Task: estimate the ML-r2SCAN+rVV10 shifted to the HSE06 gap result for CsK$_3$Ga$_4$F$_{12}$ (No. 14).
Answer: efficiency of an ideal solar cell 0.5 μm thick by direct absorption 0.0 %

Task: estimate the ML-r2SCAN+rVV10 shifted to the HSE06 gap result for Ga$_4$GeAs$_2$S (No. 121).
Answer: efficiency of an ideal solar cell 0.5 μm thick by direct absorption 29.8 %

Task: estimate the ML-r2SCAN shifted to the HSE06 gap+SOC result for CdAlGeAs$_3$ (No. 15).
Answer: efficiency of an ideal solar cell 0.5 μm thick by direct absorption 13.4 %

Task: estimate the ML-r2SCAN+U+rVV10 shifted to the HSE06 gap result for CaMnAlO$_4$ (No. 7).
Answer: efficiency of an ideal solar cell 0.5 μm thick by direct absorption 3.7 %

Task: estimate the ML-r2SCAN+U shifted to the HSE06 gap result for Ba2MnMoO6 (P21/c).
Answer: efficiency of an ideal solar cell 0.5 μm thick by direct absorption 10.5 %

Task: estimate the ML-r2SCAN shifted to the HSE06 gap result for Mg$_3$Sc$_2$Cu$_3$PtS$_9$ (No. 160).
Answer: efficiency of an ideal solar cell 0.5 μm thick by direct absorption 23.0 %

Q: What does ML-r2SCAN+U shifted to the HSE06 gap give for SrIrNbO6 (Immm)?
A: The efficiency of an ideal solar cell 0.5 μm thick by direct absorption is 26.7 %.

Task: estimate the ML-r2SCAN+rVV10 shifted to the HSE06 gap result for C$_{14}$H$_{12}$F$_2$P$_4$S$_2$ (No. 2).
Answer: efficiency of an ideal solar cell 0.5 μm thick by direct absorption 0.3 %

Task: estimate the ML-r2SCAN+rVV10 shifted to the HSE06 gap result for YAsOS$_2$ (No. 129).
Answer: efficiency of an ideal solar cell 0.5 μm thick by direct absorption 17.0 %

Q: What does ML-r2SCAN+rVV10 shifted to the HSE06 gap give for TeO$_2$F$_2$ (No. 123)?
A: The efficiency of an ideal solar cell 0.5 μm thick by direct absorption is 0.6 %.

Q: What does ML-r2SCAN shifted to the HSE06 gap give for K$_3$Sc$_3$GeO$_8$ (No. 166)?
A: The efficiency of an ideal solar cell 0.5 μm thick by direct absorption is 0.0 %.

Task: estimate the ML-r2SCAN shifted to the HSE06 gap result for AgMg$_2$SbO$_4$ (No. 55).
Answer: efficiency of an ideal solar cell 0.5 μm thick by direct absorption 3.3 %

Q: What does ML-r2SCAN+rVV10 shifted to the HSE06 gap give for Cd$_4$Se$_3$S (No. 31)?
A: The efficiency of an ideal solar cell 0.5 μm thick by direct absorption is 26.0 %.

Q: What does ML-r2SCAN+rVV10 shifted to the HSE06 gap give for Rb$_2$Ag$_2$TeSe (No. 148)?
A: The efficiency of an ideal solar cell 0.5 μm thick by direct absorption is 27.9 %.

Task: estimate the ML-r2SCAN shifted to the HSE06 gap result for Ba$_2$(O$_2$)F$_2$ (No. 12).
Answer: efficiency of an ideal solar cell 0.5 μm thick by direct absorption 0.1 %

Task: estimate the ML-r2SCAN shifted to the HSE06 gap result for LiK$_2$Gd(SbO$_4$)$_2$ (No. 164).
Answer: efficiency of an ideal solar cell 0.5 μm thick by direct absorption 0.1 %